film of Pb$_3$Os on a-HfSiO$_4$ by ML-r2SCAN meta-GGA (remark: a learned potential made the glass; this method failed a lab check) -> effective metal work function 4.25 eV
film of HfSi on a-Al$_2$O$_3$, interfacial oxygen 4.5 nm⁻² by ML-r2SCAN meta-GGA (remark: a learned potential made the glass; this method failed a lab check) -> effective metal work function 4.07 eV